Machine-learning estimates for known or invented materials (not simulated directly)

ML-r2SCAN+rVV10 run on B₆As(011̄2) covered by BeTe(110) (remark: this method failed a lab check) finished: ideal work of separation = 1.61 J/m^2
ML-r2SCAN+rVV10 run on F-43m GaP(110) on Pmmm KAuO2(010) (remark: this method failed a lab check) finished: ideal work of separation = 0.22 J/m^2
ML-r2SCAN+rVV10 run on cubic LaAlO₃(110) covered by Al(100) (remark: this method failed a lab check) finished: ideal work of separation = 1.24 J/m^2
ML-r2SCAN+rVV10 run on Fm-3m Au(111) on P-3m1 La2O2S(0001) (remark: this method failed a lab check) finished: ideal work of separation = 0.83 J/m^2
ML-r2SCAN+rVV10 run on Bi₂Se₃O₁₀(110) covered by Sb(0001) (remark: this method failed a lab check) finished: ideal work of separation = 0.21 J/m^2
ML-r2SCAN+rVV10 run on Pm-3m ScPd3(110) on Fm-3m HfO2(110), fit 2 (remark: this method failed a lab check) finished: ideal work of separation = 2.34 J/m^2
ML-r2SCAN+rVV10 run on Ia-3 In2O3(100) on Cmc21 MoP2(021) (remark: this method failed a lab check) finished: ideal work of separation = 1.81 J/m^2
ML-r2SCAN+rVV10 run on TiAl₃(001) covered by Ba₂MgWO₆(100), fit 2 (remark: this method failed a lab check) finished: ideal work of separation = 2.47 J/m^2
ML-r2SCAN+rVV10 run on ZnTe(110) covered by Cs₂GeF₆(111) (remark: this method failed a lab check) finished: ideal work of separation = 0.14 J/m^2
ML-r2SCAN+rVV10 run on TaON(100) covered by BaHI(001) (remark: this method failed a lab check) finished: ideal work of separation = 0.36 J/m^2
ML-r2SCAN+rVV10 run on Fd-3m Ge(110) on Fm-3m Cu(100), fit 2 (remark: this method failed a lab check) finished: ideal work of separation = 2.41 J/m^2
ML-r2SCAN+rVV10 run on BaF₂(111) covered by CdBr₂(0001) [4H polytype] (remark: this method failed a lab check) finished: ideal work of separation = 0.21 J/m^2
ML-r2SCAN+rVV10 run on Fd-3m LiZn(111) on P-3m1 Er2O2Se(0001) (remark: this method failed a lab check) finished: ideal work of separation = 0.78 J/m^2
ML-r2SCAN+rVV10 run on P-3m1 MgBr2(0001) on F-43m ScPdSb(110) (remark: this method failed a lab check) finished: ideal work of separation = 0.24 J/m^2
ML-r2SCAN+rVV10 run on cubic C(111) covered by IrO₂(110) (remark: this method failed a lab check) finished: ideal work of separation = 3.93 J/m^2
ML-r2SCAN+rVV10 run on NbIr₃(100) covered by Ta₂Se₃(101̄) (remark: this method failed a lab check) finished: ideal work of separation = 1.93 J/m^2
ML-r2SCAN+rVV10 run on Ca₂PI(101̄4) covered by TiAl₃(001) (remark: this method failed a lab check) finished: ideal work of separation = 1.13 J/m^2
ML-r2SCAN+rVV10 run on P-3m1 SrZn2As2(0001) on Fm-3m GeTe(110) (remark: this method failed a lab check) finished: ideal work of separation = 0.58 J/m^2
ML-r2SCAN+rVV10 run on LaVO₄(001) covered by ε-GaSe(0001) (remark: this method failed a lab check) finished: ideal work of separation = 0.28 J/m^2
ML-r2SCAN+rVV10 run on Zr(101̄0) covered by ZnO(101̄0) (remark: this method failed a lab check) finished: ideal work of separation = 3.63 J/m^2
ML-r2SCAN+rVV10 run on Pd₅B₂(111̄) covered by Co₂AlSi₂(112̄0) (remark: this method failed a lab check) finished: ideal work of separation = 3.26 J/m^2
ML-r2SCAN+rVV10 run on CaS(100) covered by Na(100) (remark: this method failed a lab check) finished: ideal work of separation = 0.33 J/m^2
ML-r2SCAN+rVV10 run on Sr₃V₂O₈(0001) covered by LiC(101) (remark: this method failed a lab check) finished: ideal work of separation = 0.84 J/m^2
ML-r2SCAN+rVV10 run on CeO₂(111) covered by Pa(110) (remark: this method failed a lab check) finished: ideal work of separation = 2.77 J/m^2